Values estimated by a neural network for real and hypothetical materials (not first-principles results):

HfZrCo4Si2 in P-1 | ML-r2SCAN | bulk resistivity at room temperature 77 μΩ·cm
CaRuZn2 in Pnma, orthorhombic | ML-r2SCAN | bulk resistivity at room temperature 51 μΩ·cm
W2ReSi in P-4m2, tetragonal | ML-r2SCAN | bulk resistivity at room temperature 24 μΩ·cm
Ti3P-type Ta3Si | ML-PBEsol | bulk resistivity at room temperature 142 μΩ·cm
ScCu3Ru3O8 in P4/mmm, tetragonal | ML-r2SCAN | bulk resistivity at room temperature 58 μΩ·cm
YNi2Zn in R3 | ML-r2SCAN | bulk resistivity at room temperature 39 μΩ·cm
CuPdSc2 in P-3m1, trigonal | ML-r2SCAN | bulk resistivity at room temperature 21 μΩ·cm
Zr4IrC2 in Cmcm, orthorhombic | ML-r2SCAN | bulk resistivity at room temperature 49 μΩ·cm
Co3B2 in P-43m, cubic | ML-r2SCAN | bulk resistivity at room temperature 39 μΩ·cm
Lu3Mg4NbIn4Ga9 in Immm, orthorhombic | ML-r2SCAN | bulk resistivity at room temperature 33 μΩ·cm
ScRu4Ga3 in Im-3m, cubic | ML-r2SCAN | bulk resistivity at room temperature 18 μΩ·cm
Th3Ge2 in P4/mbm, tetragonal | ML-PBEsol + SOC | bulk resistivity at room temperature 66 μΩ·cm
FeZnGe in Pmmm, orthorhombic | ML-PBEsol | bulk resistivity at room temperature 56 μΩ·cm
EuBe13 in Fm-3c | ML-PBEsol | bulk resistivity at room temperature 19 μΩ·cm
KHfMn2S6 in Cmm2 | ML-r2SCAN | bulk resistivity at room temperature 125 μΩ·cm
NbGeTe in P4/nmm, tetragonal | ML-r2SCAN | bulk resistivity at room temperature 39 μΩ·cm
Y6Mo2O in P2_1/c, monoclinic | ML-r2SCAN | bulk resistivity at room temperature 212 μΩ·cm
YPt3Mn2 in I-4, tetragonal | ML-r2SCAN | bulk resistivity at room temperature 57 μΩ·cm
ScNiGe in Pnma, orthorhombic | ML-r2SCAN | bulk resistivity at room temperature 33 μΩ·cm
YMoSi in Pnma | ML-r2SCAN | bulk resistivity at room temperature 61 μΩ·cm
AlZr3N4 in Pm-3m, cubic | ML-r2SCAN | bulk resistivity at room temperature 27 μΩ·cm
YIr2Si2 in I4/mmm | ML-PBEsol + SOC | bulk resistivity at room temperature 19 μΩ·cm
Ir2CuZn5 in I4/mmm, tetragonal | ML-r2SCAN | bulk resistivity at room temperature 10 μΩ·cm
Ca2CuO4 in P-4m2, tetragonal | ML-r2SCAN | bulk resistivity at room temperature 35 μΩ·cm